Properties predicted by machine learning for known or invented materials (not first-principles results):

CuTi4Ga in Cmmm was studied in ML-DFT (r2SCAN), where its ω_p equals 3.03 eV.
Co4Ni7Zn in P-1 was studied in ML-DFT (r2SCAN), where its ω_p equals 5.53 eV.